{"compound": "R-3m NaErS2(10-14)/P-3m1 Mg3Nb6O11(0001) heterointerface", "method": "ML-r2SCAN+rVV10 with HSE06 band edges", "remark": "4f levels left out", "valence offset (film less substrate) [eV]": -2.09}
{"compound": "V10LaLi2O17", "space_group": "Im-3", "method": "ML-r²SCAN", "mean linear thermal expansion at 300 K [ppm/K]": 8.7}
{"compound": "BiCu5Y2", "space_group": "P4/mmm", "method": "ML-HSE", "predicted band gap [eV]": 0.00}
{"compound": "Pm-3m YPt3(100) on Fm-3m GeTe(111)", "method": "ML-r2SCAN+rVV10 with HSE06 band edges", "remark": "this method failed a lab check", "electron barrier [eV]": 0.32}
{"compound": "2L-CdAs2O4", "method": "ML-r2SCAN+rVV10", "remark": "this method failed a lab check", "work of separation [J/m²]": 0.344}
{"compound": "C17H14ClNO2", "space_group": "P-1", "system": "(10-1) surface, from the bulk band edges", "method": "ML-HSE", "ionization potential [eV]": 5.75}
{"compound": "monolayer phosphorene on IrTe2", "method": "ML-r2SCAN+rVV10", "unrelaxed work of separation [J/m²]": 0.33}
{"compound": "MoVZn2LiO8", "space_group": "R3", "method": "ML-r²SCAN", "formation energy [eV per atom]": -2.13}
{"compound": "Co9AlTiSc9", "space_group": "C2/m", "method": "ML-r²SCAN", "formation energy [eV per atom]": -0.29}
{"compound": "CuYBaSe3", "space_group": "Pnma", "system": "Y diffusion via vacancies, ion charge: 2, path: the easiest", "method": "ML-r2SCAN on a learned potential's paths", "migration barrier [eV]": 1.88}
{"compound": "Fe3In3O8", "space_group": "Cmcm", "method": "ML-r2SCAN+U+rVV10", "shear modulus [GPa]": 60}
{"compound": "strontium scandate", "space_group": "Cmcm", "system": "Y substituting for Sc, defect formation energy minimized over growth conditions", "method": "ML-r2SCAN with HSE06 band edges", "remark": "further charges may be stable", "formation energy with Fermi level in mid gap [eV]": 0.17}